According to ML-r2SCAN, Cr on AlP(001) has an interfacial energy of 1.51 J/m^2. At the ML-r2SCAN level, zinc sulfide (110) covered by Ni3Sn4 shows an interfacial energy of 1.02 J/m^2.